Surrogate-model predictions for known or invented materials

formula  method  remark  static relative permittivity
melt-quenched amorphous ZnO-SnO2-Ga2O3 (molar ratio 61.5:34.4:4.2)  ML-r2SCAN  a learned potential made the glass  14